A machine-learned model estimated all of the following values to approximate the stated functional; they are not calculations or measurements. Some random noise has been added.

In the case of one Ag atom in an interstitial position at the interface that silicon(111) forms with tin (remark: an idealized interface), the bulk-to-interface transfer energy (dopant energy at the best interface site minus that in the semiconductor) from ML-estimated r2SCAN meta-GGA is -2.9 eV.
The value we adopt for the ML-estimated r2SCAN meta-GGA interface segregation energy (referenced to the dopant inside the semiconductor, negative if the best interface site attracts it) of the Mo3Ge/silicon(110) interface with the Zn-on-Si substitution (remark: an idealized interface) is -2.0 eV.
Checked the ML-estimated r2SCAN meta-GGA best-site segregation energy (interface minus semiconductor interior) for interstitial Cr at the interface that SiGe(100) forms with gallium (α-gallium) (remark: an idealized interface) and got about -1.8 eV.
When the Cr_i defect at the interface between gold and germanium(110) (remark: an idealized interface) is treated with ML-estimated r2SCAN meta-GGA, the interface segregation energy is -1.5 eV.
For the Pd_i defect at the plane of contact between zirconium disilicide and silicon(110) (remark: an idealized interface), the segregation energy per atom (most stable interface position minus a position inside the semiconductor) expected from ML-estimated r2SCAN meta-GGA is -2.2 eV.
As for As at a site normally held by Si located at the silicon(100)/YIr (relaxed from COD 1523282) boundary (remark: an idealized interface), the dopant segregation energy (best interface site relative to the semiconductor interior, negative if the interface is preferred) with ML-estimated r2SCAN meta-GGA comes out at about -1.7 eV.
Note on Co at an interstitial site at the interface of a-B0.9Hf0.1O1.55 on silicon(100) (remark: an idealized interface; a learned potential made the glass): interface segregation energy (lowest-energy interface site minus semiconductor bulk site) with ML-estimated r2SCAN meta-GGA is -0.1 eV.
In this work, the solute segregation energy (energy with the dopant at its preferred interface site less that with it in the semiconductor) for substitutional In at the interface of nickel diarsenide (relaxed from COD 9012572) on silicon(100) (remark: an idealized interface) at the ML-estimated r2SCAN meta-GGA level is -1.31 eV.
Turning to interstitial O at the trivanadium silicide/silicon(110) interface (remark: an idealized interface), the ML-estimated r2SCAN meta-GGA segregation energy per dopant atom amounts to 0.2 eV.
With exchange and correlation described by ML-estimated r2SCAN meta-GGA, the solute segregation energy (energy with the dopant at its preferred interface site less that with it in the semiconductor) for the Cl interstitial at an interface site in the C49-TiSi2/germanium(100) stack (remark: an idealized interface) is -3.85 eV.
The ML-estimated r2SCAN meta-GGA segregation energy (final minus initial energy as the dopant leaves the semiconductor interior for the best interface site) for one Ru atom in an interstitial position at the junction of ruthenium and germanium(100) (remark: an idealized interface) is -2.7 eV.
For an extra Mn atom between lattice sites where Pd2Ga meets silicon(110) (remark: an idealized interface), ML-estimated r2SCAN meta-GGA gives the segregation energy (best interface site versus semiconductor bulk, negative values favour pile-up) as -2.27 eV.
ML-estimated r2SCAN meta-GGA puts the dopant segregation energy for the Ti interstitial at the buried interface of osmium (hcp)-covered germanium(100) (remark: an idealized interface) at -3.5 eV.
What does ML-estimated r2SCAN meta-GGA give for the segregation energy (energy change on moving the dopant from inside the semiconductor to its most stable interface site) of the palladium monogermanide/silicon(111) heterointerface hosting Bi substituting for Si (remark: an idealized interface)? -1.2 eV.
As for the YGa6/silicon(100) heterointerface hosting Al at an interstitial site (remark: an idealized interface), the segregation energy (dopant energy at the best interface site minus that inside the semiconductor) with ML-estimated r2SCAN meta-GGA comes out at -1.9 eV.
Property: best-site segregation energy (interface minus semiconductor interior); system: Sb on a host lattice site at the boundary between silicon(110) and a film of zirconium monosilicide (remark: an idealized interface); ML-estimated r2SCAN meta-GGA value: -0.7 eV.
What does ML-estimated r2SCAN meta-GGA give for the dopant segregation energy (best interface site relative to the semiconductor interior, negative if the interface is preferred) of Be at a site normally held by Si at the ZrVSi/silicon(100) interface (remark: an idealized interface)? about -2.3 eV.
If you need the interfacial dopant segregation energy for the chromium/silicon(111) heterointerface hosting an interstitial Zn atom (remark: an idealized interface), ML-estimated r2SCAN meta-GGA gives -1.7 eV.
